According to ML-r2SCAN+U, PdFeZn5Y2O10 [Cmmm] has a magnetisation of 0.007 T. At the ML-r2SCAN+rVV10 level, Zn3Mn2As4 [Pm] shows a magnetisation of 0.439 T.